Values estimated by a neural network for possibly hypothetical materials:

We ran ML-r2SCAN on Ga solute in Rh at 650 K and found that its grain boundary segregation free energy is -0.32 eV.

We ran ML-r2SCAN on ZrRu2 on Cd2SeTe(110) and found that its interface energy is 0.57 J/m^2.

When Co2MnSi(110) on top of cubic GaN(110) is calculated with ML-r2SCAN+rVV10 with HSE06 band edges (remark: this method failed a lab check), the electron injection barrier is 0.87 eV.

We ran ML-r2SCAN on tetragonal CoTa8Si3 (P422, #89) and found that its G is 136 GPa.

We ran ML-r2SCAN+rVV10 on an Os(0001) coating on WSi2(001) (remark: this method failed a lab check) and found that its work of separation is 4.83 J/m^2.

We ran ML-r2SCAN+rVV10 on bilayer ZnSO3(H2O) (remark: this method failed a lab check) and found that its work of separation is 0.365 J/m^2.

We ran ML-r2SCAN on the crystalline Ta3YN4/a-SiO2 interface (remark: a learned potential made the glass) and found that its W_sep (unrelaxed) is 1.11 J/m^2.

We ran an ML model of a learned potential on amorphous Al59Ta22As19 oxide and found that its mass per unit volume is 4.35 g/cm^3.

When monoclinic Mo15Zr8TeS64 (Cm, #8) is calculated with ML-HSE06, the predicted VBM–CBM gap is 1.29 eV.

When rhombohedral Rh4Ca3O (R-3m, #166) is calculated with ML-r2SCAN, the predicted VBM–CBM gap is 0.00 eV.

When the (001) surface of VW7PdY3 (C2/m) is calculated with an ML model of the study of adsorption in HSE06 (starting from r2SCAN's structures), the HSE06 adsorption energy of OH is -1.85 eV.

We ran ML-r2SCAN on orthorhombic TaHf3P2(112) (Cmcm, #63) and found that its vacuum work function is 3.73 eV.

We ran ML-r2SCAN on triclinic ZnCa2F8 (P-1, #2) and found that its bulk modulus B is 60 GPa.

When orthorhombic VCu2LiN4(120) (Pmn21, #31) is calculated with ML-r2SCAN, the γ_surf is 0.81 J/m^2.

When triclinic RuHg3Be8S12 (P1, #1) is calculated with ML-r2SCAN, the G is 42.3 GPa.

When orthorhombic AlZnLa2 (Amm2, #38) is calculated with ML-r2SCAN, the G is 19.3 GPa.

When the (013) surface of YCo2B2 (Fddd) is calculated with ML-r2SCAN, the vacuum work function is 4.04 eV.

We ran ML-r2SCAN on KNb3O8 (P21/c) (remark: without LO-TO splitting) and found that its top zone-centre optical mode is 937 cm-1.

When Rb2MgCd3F12 (C2/m) is calculated with ML-r2SCAN+U, the predicted VBM–CBM gap is 0.00 eV.

We ran an ML model of the study of a defect (r2SCAN, against HSE06's band edges) on a B interstitial in monoclinic NbBiO4 (C2/m, #12) (remark: further charges may be stable) and found that its mid-gap defect formation energy in the most favourable chemical-potential limit is 0.16 eV.

When a CuAu(101) coating on V-terminated V3Si(001) is calculated with ML-r2SCAN+rVV10 (remark: this method failed a lab check), the work of separation is 3.36 J/m^2.

When PbI2 monolayer on a Ti(10-10) electrode is calculated with ML-r2SCAN+rVV10, the Wad (unrelaxed) is 2.64 J/m^2.

We ran ML-r2SCAN on a neutral vacant Al site in hexagonal TiAlLa3S7 (P63, #173) (Al-rich limit) and found that its formation energy E_f is 2.92 eV.

When Ta2Al6Sn24S5 (C2/m) is calculated with ML-r2SCAN, the formation energy per atom is -0.15 eV atom⁻¹.

We ran ML-r2SCAN on monoclinic YCaF5 (C2/c, #15) and found that its mh* is 5.7 m_e.

When the Ge0.1875Si0.8125–Mg0.9375Hg0.0625S heterointerface on a (110) Ge substrate is calculated with ML-HSE06 + SOC (remark: this method failed a lab check), the CBO (Hg0.0625Mg0.9375S − Si0.8125Ge0.1875) is 0.34 eV.

We ran ML-r2SCAN+rVV10 on amorphous Hf85Si15 oxide (remark: a learned potential made the glass) and found that its density (d) is 8.41 g/cm^3.

When LiCrSiO4 (Pnma) (at 300 K) is calculated with ML-r2SCAN+U, the kL (no isotope scattering) is 9.8 W/m·K.

We ran ML-r2SCAN+rVV10 with HSE06 band edges on Cr2AlC(0001) on top of ScAlN2(110) [wurtzite (10-10)] (remark: this method failed a lab check) and found that its electron injection barrier is 1.67 eV.

When the ReSc/a-ZrO2 interface is calculated with ML-r2SCAN (remark: a learned potential made the glass), the W_sep (unrelaxed) is 4.29 J/m^2.

We ran ML-r2SCAN on monoclinic Zr3Hf6GdB2N15 (P21/m, #11) and found that its predicted VBM–CBM gap is 0.77 eV.

When tetragonal InCu2Sm2(100) (P4/mbm, #127) is calculated with ML-r2SCAN, the vacuum work function is 3.32 eV.